# A fitted model's guesses for real and hypothetical materials (not simulated directly)

CdCaS2 in P63mc, hexagonal by ML-HSE06 => estimated band-gap energy 2.95 eV
Gd2GeO7C in P-1, triclinic by ML-HSE06 => estimated band-gap energy 6.30 eV
Ru(SO4)2 in C2/m by ML-HSE06 => estimated band-gap energy 2.27 eV
KScHFeP2O9 in Cc, monoclinic by ML-DD-RSH-CAM => estimated band-gap energy 6.26 eV